Estimated by a model fitted to DFT

Compound	Functional	Work of separation [J/m²]
orthorhombic ScAlN$_{2}$(010) [wurtzite (10-10)] on a tetragonal SnF$_{4}$(001) substrate	estimated r2SCAN+rVV10	1.22
P42/nmc Nb4O5(201) on I4/mmm In(101)	estimated r2SCAN+rVV10	1.29